## Sc2Si2O7 (C2/m), Nb on Si's site
ML-r²SCAN with HSE06 band edges results
remark: further charges may be stable
transition level ε(+1/0) measured from the VBM: 4.33 eV

## Sn(100) on top of N-ended Ta2N(0001)
ML-r²SCAN+rVV10 results
remark: this method failed a lab check
work of separation W_sep: 0.94 J m⁻²

## monoclinic YPt8Sb2 (No. 12)
ML-r2SCAN results
Drude plasma energy ħΩ_p: 3.35 eV

## Cd0.5Mg0.5Te/Hg0.125Cd0.875Te heterostructure on a (110) CdTe substrate
ML-HSE06 + SOC results
remark: this method failed a lab check
conduction band step from Cd0.5Mg0.5Te to Hg0.125Cd0.875Te: -0.61 eV

## triclinic Li18Tl6Cd3In2O9 (No. 1)
ML-r²SCAN, from the Fermi surface results
average Drude plasma frequency: 2.69 eV

## trigonal Pd3Te2S8 (0001) (No. 164), from the bulk band edges
ML-HSE06 results
ionization energy: 6.12 eV

## Co(10-10)/single-layer SnO junction
ML-r²SCAN+rVV10 with HSE06 band edges results
remark: this method failed a lab check
Ec − EF at the interface: 1.78 eV

## IrSbP (P21/c), C on P's site, in the growth that favours it most
ML-r²SCAN with HSE06 band edges results
remark: further charges may be stable
defect formation energy E^f for a mid-gap Fermi level: 2.79 eV

## Tl2GaFeAs4 (Pmc21)
ML-r2SCAN results
Drude plasma energy ħΩ_p: 1.17 eV

## monoclinic ScBi2TiNbO9 (No. 4)
ML-HSEsol results
optical permittivity ε_opt: 5.36

## monolayer WSSe (S side down) on Au(110)
ML-r²SCAN+rVV10 with HSE06 band edges results
remark: this method failed a lab check
Ec − EF at the interface: 0.48 eV

## rhombohedral Mg4Ni12Sn15Rh5 (No. 166)
ML-r2SCAN results
Drude plasma energy ħΩ_p: 3.55 eV